Surrogate-model predictions

Crystal	Symmetry	System	Method	Remark	Result
3C-SiC	F-43m	Mn interstitial beside Cl replacing a C atom	ML-estimated HSE06	shallow levels aren't counted	ε(+4/+3) referenced to the valence band edge 0.18 eV
wurtzite AlN	-	C_Al-Ge_Al complex	estimated HSE06	shallow levels aren't counted	transition level above valence band (+1/0) 3.53 eV
β-Ga2O3	-	Li on Ga's site next to Mo on Ga's site	ML-estimated HSE06	shallow levels aren't counted	position of the +2/+1 level above the VBM 0.79 eV
θ-Al2O3	-	N on O's site next to W on Al's site	estimated HSE06	shallow levels aren't counted	E(+1/0) − E_VBM 3.75 eV
bixbyite In2O3	-	Fe_i-Na_i pair	surrogate HSE06	shallow levels aren't counted	transition level above valence band (+2/+1) 2.2 eV
wurtzite GaN	-	complex of Mn at a Ga site and a Mn atom at an interstitial site	ML-HSE06	shallow levels aren't counted	energy of the +2/+1 transition above the valence band top 0.96 eV
monoclinic ZrO2	P21/c	N_O-Si_O complex	ML-estimated HSE06	shallow levels aren't counted	ε(+1/-1) − E_V 3.45 eV
diamond cubic Si	-	Au on Si's site next to Mn on Si's site	estimated HSE06	shallow levels aren't counted	+1/0 thermodynamic level (from VBM) 0.09 eV
monoclinic HfO2	-	Li_Hf-O_i complex	ML-estimated HSE06	shallow levels aren't counted	energy of the -3/-5 transition above the valence band top 3.23 eV
α-quartz SiO2	P3221	Na_i interstitial beside Zn at a Si site	ML-predicted HSE06	shallow levels aren't counted	thermodynamic 0/-1 level above the valence band 1.74 eV